Ag₆O(SO₄)₂ [Fm-3m, no. 225] by ML-DFT (r2SCAN) → electronic permittivity by r2SCAN 4.24
Sc₂O₃-SiO₂ glass (molar ratio 33.3:66.7) by ML-DFT (r2SCAN) (remark: a learned potential made the glass) → formation energy -3.26 eV/atom
hafnium silicide HfSi [Pnma, no. 62], V_Si× center, Si-rich by ML-DFT (r2SCAN) → formation energy 2.83 eV
β-AlGaO₃–β-Ga₂O₃ heterointerface, coherently strained to (010)-oriented β-Al₀.₇₅In₀.₅Ga₀.₇₅O₃ by an ML model of a dielectric-dependent hybrid+SOC (remark: this method failed a lab check) → hole barrier from the first layer into the second -0.02 eV
strontium cobalt indium oxide Sr₃CoInO₆ [R-3c, no. 167] by ML-hybrid DFT (HSE06) → estimated band gap 4.24 eV
In₀.₁₈₇₅Ga₀.₈₁₂₅As₀.₃₇₅Sb₀.₆₂₅–In₀.₅₆₂₅Ga₀.₄₃₇₅As₀.₃₁₂₅Sb₀.₆₈₇₅ heterointerface, coherently strained to (001)-oriented AlAs₀.₈₇₅Sb₀.₁₂₅ by ML-HSE06+SOC (remark: this method failed a lab check) → electron barrier from the first layer into the second -0.20 eV
La₆Te₂O [C2/m, no. 12] by ML-r2SCAN+rVV10 → plasma frequency 2.28 eV
monolayer ZrS3 on Os(0001) by ML-r2SCAN+rVV10 → unrelaxed work of separation 2.80 J/m²
S₃₂Se₂₈Ge₂₁As₁₉ glass by ML-r2SCAN+rVV10 (remark: a learned potential made the glass) → formation energy -0.16 eV/atom
AlₓGa₁₋ₓAs (x = 0.1875)–InₓAl₁₋ₓAs (x = 0.4375) heterointerface, coherently strained to (001)-oriented In₀.₁₈₇₅Ga₀.₈₁₂₅P by ML-HSE06+SOC (remark: this method failed a lab check) → electron barrier from the first layer into the second -0.25 eV
amorphous Ge5Sn70Se25 by ML-r2SCAN+rVV10 (remark: a learned potential made the glass) → formation energy -0.03 eV/atom
crystalline Ti3AlN4 on amorphous HfO2 with 4.5 O/nm² between them by ML-DFT (r2SCAN) (remark: a learned potential made the glass; this method failed a lab check) → effective work function 4.84 eV
β-Ga₂O₃(-201) covered by Y₅Si₃ by ML-DFT (r2SCAN) → interface energy -4.74 J/m²
Nb₂O₅-Ta₂O₅-GeO₂ glass (molar ratio 42.7:39.1:18.2) by ML-DFT (r2SCAN) (remark: a learned potential made the glass) → static dielectric constant 19.2
HfN(100) (Fm-3m) on an AlGaAs₂(100) (P-4m2) [zincblende (110)] substrate by ML-r2SCAN+rVV10 with HSE06 band edges (remark: this method failed a lab check) → electron barrier 1.19 eV
SrGe₇Mn₆Zr₂O₂₄ [Amm2, no. 38] by ML-r2SCAN+U → hole mass 9.9 m_e